Properties predicted by machine learning for possibly hypothetical materials.

cubic Fe6Al2B (Fm-3m), (311) facet; ML-r2SCAN meta-GGA; surface energy: 2.1 J/m2
rhombohedral RhRuF6 (R-3), (10-17) facet; ML-r2SCAN meta-GGA; surface energy: 0.9 J/m2
cubic ZrZn3 (I-43m), (110) facet; ML-r2SCAN meta-GGA; surface energy: 1.5 J/m2
tetragonal RbMgBr3 (P4_1), (100) facet; ML-r2SCAN meta-GGA; surface energy: 0.2 J/m2
hexagonal hafnium (Hf) (P6_3/mmc), (0001) facet; ML-r2SCAN+D4; surface energy: 2.0 J/m2
orthorhombic Sr2Bi4Sb (Fmmm), (100) facet; ML-r2SCAN+rVV10; surface energy: 0.5 J/m2
tetragonal TaAsO5 (P4/nmm), (001) facet; ML-r2SCAN meta-GGA; surface energy: 0.7 J/m2
orthorhombic WFe3P2 (Pmn2_1), (101) facet; ML-r2SCAN meta-GGA; surface energy: 2.0 J/m2
cubic La3SbO6 (I2_13), (100) facet; ML-r2SCAN meta-GGA; surface energy: 0.6 J/m2
SrIn3 (P63/mmc), (10-10) surface; ML-r2SCAN+rVV10; surface energy: 0.6 J/m2
tetragonal Ta11Al4 (P4_2/mnm), (211) facet; ML-r2SCAN meta-GGA; surface energy: 2.6 J/m2
tetragonal Na3Zn4AsS8 (P-4), (101) facet; ML-r2SCAN meta-GGA; surface energy: 0.4 J/m2
triclinic Sn2Ag5Au2 (P-1), (02-3) facet; ML-r2SCAN meta-GGA; surface energy: 0.7 J/m2
trigonal Zr21Si6C6N22 (P-3m1), (0001) facet; ML-DFT-LDA; surface energy: 2.0 J/m2
PtSi (P4/nmm), (001) surface; ML-r2SCAN meta-GGA; surface energy: 1.2 J/m2
orthorhombic CrMnSi4 (Cmmm), (151) facet; ML-r2SCAN+rVV10; surface energy: 2.2 J/m2